Ca3Mg3SnGeCl4 (Pna21)
functional: ML-r2SCAN+rVV10
bulk modulus K: 36.7 GPa

YCuAsO (P4/nmm)
functional: ML-r2SCAN+rVV10
bulk modulus K: 91 GPa

Cs2PdBr3F (Amm2)
functional: ML-r2SCAN+rVV10
formation energy from the elements: -1.61 eV per atom

LaY(BO3)2 (Pmc21)
functional: ML-r²SCAN
high-frequency dielectric constant: 3.52

Ba5P2 (C2/c), (31-1) surface
functional: ML-r²SCAN
work function: 2.20 eV

InGaO3 (P63/mmc)
functional: ML-B3LYP
high-frequency dielectric constant: 3.83

KNbO3/PbZrxHf1−xO3 (x = 0.75) heterostructure, pseudomorphic on SrHfO3(001)
functional: an ML model of a dielectric-dependent hybrid + spin-orbit coupling
remark: this method failed a lab check
VBO (KNbO3 relative to PbZr0.75Hf0.25O3): -0.52 eV

interface between Au(001) and Li2O(111)
functional: ML-r2SCAN+rVV10 with HSE06 band edges
n-type Schottky barrier: 5.16 eV

Ca2HfTiN4(010) (Pc)
functional: ML-GGA-PBEsol
VBM depth below vacuum: 3.32 eV

Hf5Si3 contact to ZnS(001)
functional: ML-r2SCAN with HSE06 band edges
remark: this method failed a lab check
n-type Schottky barrier: 0.98 eV

Lu0.53Hf0.37Si0.1Ox glass
functional: ML-r2SCAN with HSE06's shift
remark: a learned potential made the glass; this method failed a lab check
predicted Tauc gap energy ET: 5.53 eV

monolayer SnSe2 on Hf(0001)
functional: ML-r2SCAN+rVV10 with HSE06 band edges
remark: this method failed a lab check
n-type Schottky barrier: 0.60 eV

Ta0.55Bi0.34Ti0.11Ox glass
functional: ML-r2SCAN with HSE06's shift
remark: a learned potential made the glass; this method failed a lab check
predicted Tauc gap energy ET: 4.10 eV

ZrSi contact to AlGaN2(000-1)
functional: ML-r²SCAN
interfacial energy per unit area (γ_int): 0.64 J m⁻²

Zr (zirconium) (P6/mmm), isolated Co solute atom
functional: ML-r²SCAN
heat of solution with respect to the pure elemental solute: 0.89 eV

fcc aluminum, isolated Nb solute atom
functional: ML-r²SCAN
heat of solution with respect to the pure elemental solute: -1.10 eV

MgTeS4 (P1)
functional: ML-r²SCAN
effective hole mass: 1.04 m₀

Al-Si-O-N glass (cation ratio Al:Si = 53:47, N/(N+O) = 0.07)
functional: ML-r2SCAN with HSE06's shift
remark: a learned potential made the glass; this method failed a lab check
predicted Tauc gap energy ET: 5.97 eV

Tb4SeI4F3 (R3)
functional: ML-r2SCAN+rVV10
me*: 1.87 m₀

BeThN2(001) (P21)
functional: an ML model of the study of adsorption in HSE06 (starting from r2SCAN+rVV10's structures)
HSE06-calculated sulfur adsorption energy ΔE_S: -1.10 eV

Si0.57Ta0.39Y0.04Ox glass
functional: ML-r²SCAN
remark: a learned potential made the glass
energy of formation: -2.96 eV per atom

amorphous Pb57Zn43 oxide
functional: ML-r2SCAN with HSE06's shift
remark: a learned potential made the glass; this method failed a lab check
predicted Tauc gap energy ET: 2.60 eV

Ni2Ge2As3P (P1)
functional: ML-r2SCAN+rVV10
bulk modulus K: 104 GPa

Rb4Sr6Sn3Te22 (R-3m)
functional: ML-r2SCAN and r2SCAN+rVV10
high-frequency dielectric constant: 8.8